Calculated results with some random noise added

{"compound": "α-GaN", "system": "complex formed by Be at the Ga position and Sn at the Ga position", "method": "approximate HSE", "binding energy of the complex (positive means attraction) for neutral defects [eV]": 3.49}
{"compound": "α-Al2O3", "system": "complex formed by N at the O position and Cu at an interstitial site", "method": "approximate HSE", "binding energy of the complex (positive means attraction) for N_O^0 + Cu_i^+2 ⇌ (N_O–Cu_i)^+2 [eV]": 0.99}
{"compound": "monoclinic HfO2", "system": "complex formed by Al at the Hf position and F at an interstitial site", "method": "approximate HSE", "remark": "Al_Hf–F_i(0) can rearrange into a lower defect; Al_Hf–F_i can rearrange into a lower defect", "charge-state transition level (0/-2) referenced to the VBM [eV]": 1.73}